ML-r²SCAN with HSE06 band edges gives AlN (000-1) covered by ZrNi (remark: this method failed a lab check) an electron barrier height of 2.10 eV.
ML-DFT-r2SCAN predicts that amorphous Si54B35Zr11 oxynitride with 44% N (remark: a learned potential made the glass) has a static relative permittivity ε<sub>r</sub> of 6.66.